Read every value below as a machine-learned estimate of what the stated method would give, not as a calculation or measurement. Some random noise has been added.

Turning to interstitial Hf next to interstitial Ta in cubic Sc2O3 (Ia-3), the ML-estimated DFT-HSE06 E_bind for neutral defects (> 0 is attractive) amounts to about 1.0 eV.
According to ML-estimated DFT-HSE06, the pair binding energy (positive = bound) for neutral pair from neutral constituents for Be on Si's site next to Zr on Si's site in diamond cubic Si (Fd-3m) equals 1.54 eV.
In ML-estimated r2SCAN+rVV10, the relaxed work of adhesion associated with TiAl(101) in contact with Ti-ended Mn5Si3-structured Ti5Si3(10-11) across an interface containing a sheet density of 3.3e14 chlorine atoms per cm² (remark: this method has passed no lab check, and failed one on pairs that react) is 1.40 J m⁻².
The ML-estimated DFT-r2SCAN dopant segregation energy for the Ti_i defect in the interfacial region of Rh2Si/Si(111) (remark: an idealized interface) is -3.1 eV.
The ML-estimated DFT-r2SCAN segregation energy (dopant energy at the best interface site minus that inside the semiconductor) for the As_Si substitutional defect at the Mo (bcc)/SiGe(100) interface (remark: an idealized interface) is about -1.0 eV.
Within ML-estimated DFT-HSE06, the binding energy of the complex for neutral pair from neutral constituents (positive if bound) for a complex of an interstitial niobium atom and a substitutional sodium dopant in Ge comes to 2.5 eV.
With ML-estimated DFT-r2SCAN, the segregation energy for the zirconium interstitial at the junction of Na (bcc) and SiGe(110) (remark: an idealized interface) is -1.7 eV.
With ML-estimated DFT-HSE06, the binding energy (positive if they attract) (between neutral defects) for the hydrogen interstitial next to the molybdenum interstitial in cubic yttrium sesquioxide is 2.29 eV.
For reference, the ML-estimated DFT-HSE06 total complex binding energy (summed formation energies of the neutral constituents minus that of the neutral cluster) for a vacancy decorated with three C and one B on adjacent substitutional sites in silicon is 2.05 eV.
The value we adopt for the ML-estimated r2SCAN+rVV10 relaxed film-substrate work of separation of an interface holding sulfur impurities at 3.3e14 cm⁻² between NiAl(110) and rock salt-structured HfN(001) (remark: this method has passed no lab check, and failed one on pairs that react) is 1.87 J m⁻².
According to ML-estimated DFT-HSE06, the pair binding energy for neutral pair from neutral constituents (> 0 is attractive) for the Cr_{i}-Mo_{Al} complex in zinc-blende aluminum arsenide (F-43m) equals 1.9 eV.
The ML-estimated DFT-r2SCAN value of the relaxed work of separation for an overlayer of Cu(111) on Hf-ended aluminium diboride-structured HfB2(0001) with hydrogen at 2.6 atoms per nm² at the buried interface (remark: not checked against measurements) is 3.6 J m⁻².
We report the ML-estimated DFT-HSE06 stepwise interstitial binding energy for ruthenium at an interstitial site trapped by a vacant site bordered by three C in substitutional positions in Si-I (remark: all defects neutral) as 2.98 eV.
Estimated binding energy (positive if they attract) (between neutral defects) for W on Cu's site next to interstitial B in Cu2O (Pn-3m) (ML-estimated DFT-HSE06): about 2.4 eV.
Note on Cd on W's site next to interstitial Au in 2H-WS2 (P63/mmc): binding energy of the complex (positive if bound) for neutral defects with ML-estimated DFT-HSE06 is 1.7 eV.
Evaluating the best-site segregation energy (interface minus semiconductor interior) for one nickel atom in an interstitial position at the interface of Mg (hcp) on Si(111) (remark: an idealized interface) with ML-estimated DFT-r2SCAN gives -1.3 eV.
